Surrogate-model predictions

Compound; Method; Work of separation [J/m²]
P-6m2 NbN(10-10) on I4/mcm CuAl2(101); ML-estimated r²SCAN+rVV10; 2.42
R-3m KErS2(10-14) on Fm-3m Mg2Ge(111); ML-estimated r²SCAN+rVV10; 0.82